Estimates for ideal, clean interfaces

## P63/mmc Li3P(10-10) on R-3 BiI3(01-12)
ML-estimated r2SCAN+rVV10 results
work of interfacial separation: 0.8 J m⁻²

## Pm-3m ScPd3(110) on Pm-3n Mo3Ga(110)
ML-estimated r2SCAN+rVV10 results
work of interfacial separation: 4.5 J m⁻²

## P42/mnm RuO2(101)/P-4m2 InGaAs2(100) [zincblende (110)] stack
ML-estimated r2SCAN+rVV10 results
remark: this method failed a lab check: work of separation
work of interfacial separation: 1.1 J m⁻²

## P21/c LaVO4(010)/I-42d CdSiAs2(110) stack
ML-estimated r2SCAN+rVV10 results
work of interfacial separation: 0.9 J m⁻²

## P21/c Ba2Bi2O5(10-1)/R-3m Ge4As2Te7(0001) stack
ML-estimated r2SCAN+rVV10 results
work of interfacial separation: 0.3 J m⁻²

## Pm-3m Fe4N(100) on C2/m Ni3Sn4(001)
ML-estimated r2SCAN+rVV10 results
work of interfacial separation: 3.4 J m⁻²

## P42/mnm Ti2N(210)/P21/m Pt6Si5(001) stack
ML-estimated r2SCAN+rVV10 results
work of interfacial separation: 4 J m⁻²

## Im-3m Ta(110)/Pm-3m AuZn(100) stack
ML-estimated r2SCAN+rVV10 results
work of interfacial separation: 3.6 J m⁻²

## P-3m1 SiTe2(10-10)/P2/c LuTaO4(010) stack
ML-estimated r2SCAN+rVV10 results
remark: this method failed a lab check: work of separation
work of interfacial separation: 0.3 J m⁻²

## I-4 Zr3Te(100) on Pm-3m Cu3Au(100)
ML-estimated r2SCAN+rVV10 results
work of interfacial separation: 2.9 J m⁻²

## Im-3m Mo(110) on P4/mmm CuAu(101)
ML-estimated r2SCAN+rVV10 results
work of interfacial separation: 3.6 J m⁻²

## Pt(001) on ZrC(001) (rock salt structure)
ML-estimated r2SCAN+rVV10 results
remark: this method has passed no lab check, and failed one on pairs that react
work of separation (WoS): 3.9 J m⁻²

## Pm-3m Cu3Au(100)/I-42d CuGaS2(101) stack
ML-estimated r2SCAN+rVV10 results
remark: this method failed a lab check: work of separation
work of interfacial separation: 1.7 J m⁻²

## I4/mcm TiSb2(110)/Pnma LaGaO3(110) stack
ML-estimated r2SCAN+rVV10 results
remark: this method failed a lab check: work of separation
work of interfacial separation: 1.2 J m⁻²

## I-42d CaGeN2(001)/P21/c Sr2B2O5(001) stack
ML-estimated r2SCAN+rVV10 results
work of interfacial separation: 1.4 J m⁻²

## P63/mmc NiAs(10-11)/Fm-3m K2PtCl6(111) stack
ML-estimated r2SCAN+rVV10 results
remark: this method failed a lab check: work of separation
work of interfacial separation: 0.9 J m⁻²

## Au(111) on SrVO3(110)
ML-estimated r2SCAN+rVV10 results
remark: this method has passed no lab check, and failed one on pairs that react
work of separation (WoS): 0.8 J m⁻²

## Pnma Ir3Si4(100) on I41/amd TiO2(112)
ML-estimated r2SCAN+rVV10 results
remark: this method failed a lab check: work of separation
work of interfacial separation: 1.4 J m⁻²

## R-3m Y2C(0001)/R-3c Al2O3(0001) stack
ML-estimated r2SCAN+rVV10 results
remark: this method failed a lab check: work of separation
work of interfacial separation: 1.9 J m⁻²

## Pt(001) on Ni2B(112)
ML-estimated r2SCAN+rVV10 results
remark: this method has passed no lab check, and failed one on pairs that react
work of separation (WoS): 4.3 J m⁻²

## P4/mbm Hf3Si2(100)/I4/mmm NbPd3(001) stack
ML-estimated r2SCAN+rVV10 results
work of interfacial separation: 4.2 J m⁻²

## Fd-3m ScNi2(111)/P-3m1 Ac2O3(0001) stack
ML-estimated r2SCAN+rVV10 results
remark: this method failed a lab check: work of separation
work of interfacial separation: 1.6 J m⁻²

## Pm-3m VIr3(110)/P-4m2 CdZnTe2(100) [zincblende (110)] stack
ML-estimated r2SCAN+rVV10 results
remark: this method failed a lab check: work of separation
work of interfacial separation: 2 J m⁻²

## I41/amd YSi2(001)/Pnma Sb2Se3(100) stack
ML-estimated r2SCAN+rVV10 results
remark: this method failed a lab check: work of separation
work of interfacial separation: 0.5 J m⁻²